# Surrogate-model predictions for known or invented materials (not simulated directly)

Rh(001)/WO3(−101) | ML-r2SCAN+rVV10 with HSE06 band edges | n-type barrier height: 0.06 eV